Estimates, from a fitted model

For each compound: ML-estimated bandgap [eV]; ML-estimated highest optical phonon frequency [cm-1]; ML-estimated total thermal conductivity [W/m·K]; ML-estimated volume per atom [Å³]; ML-estimated bulk modulus K [GPa]
Si0.9P0.1 | 1.10 540 19.2 19.7 89
AsBaLaO | 1.30 391 1.82 26 58
CdS0.7Te0.3 | 1.82 286 3.18 27 56
KBa3PPd9O15 | 1.27 862 2.39 14.5 105
Cs2AgBiBr3.6I2.4 | 2.15 172 0.305 39 21.2
NaVBr2O4 | 2.09 892 1.50 18.4 22.6
Ga5Fe3AgS11 | 1.72 418 2.58 20 52
P2_1 Nd3Ge2Br3O7 | 4.49 760 1.96 17.8 69